Rough figures, taken from calculations and perturbed at random.

The predicted single-vacancy formation energy for the Mn–vacancy pair moving on the Ta sublattice in bcc Ta, using approximate r2SCAN meta-GGA, is 2.87 eV.
The approximate r2SCAN meta-GGA prediction for the single-vacancy formation energy of the Ta–vacancy pair moving on the W sublattice in bcc W is 3.55 eV.
If approximate r2SCAN meta-GGA is used for Ag migration by the vacancy mechanism in W (Im-3m, bcc, on W's site, paired with a vacancy of W), the resulting single-vacancy formation energy is about 3.3 eV.
The table lists the approximate r2SCAN meta-GGA single-vacancy formation energy for the Mg–vacancy pair moving on the Au sublattice in fcc Au as 0.75 eV.
Approximate r2SCAN meta-GGA predicts the single-vacancy formation energy for the Mn–vacancy pair moving on the Ni sublattice in fcc Ni to be 1.9 eV.
System: the Nb–vacancy pair moving on the Ir sublattice in fcc Ir; functional: approximate r2SCAN meta-GGA; single-vacancy formation energy: 2.00 eV.
For a system consisting of the Zn–vacancy pair moving on the Ni sublattice in fcc Ni, the approximate r2SCAN meta-GGA single-vacancy formation energy is 1.45 eV.
For the single-vacancy formation energy for the Cu–vacancy pair moving on the Rh sublattice in fcc Rh, the approximate r2SCAN meta-GGA value is 1.80 eV.
